Values estimated by a neural network for possibly hypothetical materials (not calculations).

ML-r²SCAN predicts that tetragonal Cd6Hg3Mo9Se6S29 [#83] has a high-frequency dielectric constant ε∞ (r2SCAN) of 6.55.
ML-HSE06 predicts that monoclinic KLiMoO4 [#9] has an electronic contribution to the dielectric constant of 2.46.
ML-r²SCAN predicts that a-(SiO2)0.789(ZrO2)0.105(Ga2O3)0.053(CaO)0.053 (remark: a learned potential made the glass) has a low-frequency dielectric constant of 5.51.
ML-r²SCAN gives Zr2Cu4S3 [P-3m1] a bulk elastic modulus of 110 GPa.
ML-r2SCAN+rVV10 gives Cu(111) on Pt2Si(101) (ThH2 structure) (remark: this method failed a lab check) a W_sep of 2.87 J/m^2.
ML-r2SCAN with HSE06 band edges predicts that Yb on ZnO(0001) (remark: this method failed a lab check) has an electron barrier height of -0.05 eV.
ML-r2SCAN with HSE06 band edges gives a Ta2B/Ga2AsSb(001) stack (remark: this method failed a lab check) an electron barrier height of 0.12 eV.
ML-HSE06 + spin-orbit coupling predicts that In0.5Ga0.5As0.75Sb0.25/MgS0.0625Se0.5625Te0.375 on ZnTe(001) (remark: this method failed a lab check) has a conduction band offset ΔEc (positive if lower in In0.5Ga0.5As0.75Sb0.25) of 1.24 eV.